Estimated by a model fitted to DFT

HfZrO4 (Pc), La_Zr-Cu_i complex, an ordered alloy
functional: estimated HSE06
E_B (neutral): 4.58 eV

4H-SiC, Al on Si's site next to O on Si's site
functional: surrogate HSE06
binding energy for Al_Si(-1) + O_Si(0) → Al_Si–O_Si(-1): 0.41 eV

bixbyite In2O3, complex of Li replacing an In atom and Zn on the In site
functional: surrogate HSE06
binding energy with pair and constituents neutral: 1.39 eV

α-quartz SiO2, Na on the Si sublattice in the first coordination shell of Mg on the Si sublattice
functional: ML-predicted HSE06
binding energy for Mg_Si(-2) + Na_Si(-2) → Mg_Si–Na_Si(-4): -1.49 eV

wurtzite ZnO (P63mc), Ti on Zn's site next to interstitial Zn
functional: ML-estimated HSE06
binding energy (attraction positive) for Ti_Zn(+1) + Zn_i(+2) + e⁻ → Ti_Zn–Zn_i(+2): -0.06 eV

β-Ga2O3 (C2/m), C_Ga-C_O pair
functional: surrogate HSE06
association energy for C_Ga(+1) + C_O(+4) → C_Ga–C_O(+5): 1.44 eV

2H-AlN, Sn substituting for Al next to substitutional Se on the N site
functional: ML-predicted HSE06
binding energy with pair and constituents neutral: 2.16 eV

monoclinic ZrO2 (P21/c), one Mo atom in place of a host Zr atom adjacent to an extra N atom between lattice sites
functional: ML-predicted HSE06
binding energy for Mo_Zr(+1) + N_i(-1) → Mo_Zr–N_i(0): 1 eV